| formula | symmetry | system | theory | remark | result |
|---|---|---|---|---|---|
| Mo | - | dilute Zn impurity | ML-DFT (r2SCAN) | - | enthalpy of solution from the pure element 0.47 eV |
| MgAl₂GeAs₄ | I-4 | - | ML-hybrid DFT (HSE06) | - | electronic dielectric constant 9.1 |
| Gd2Cu(SeO3)4 | P21/c | (010) surface | ML-r2SCAN+U+rVV10 | - | surface energy σ 0.59 J m-2 |
| amorphous Al57Si43 oxynitride with 11% N | - | - | ML-DFT (r2SCAN) | a learned potential made the glass | E_form -2.78 eV per atom |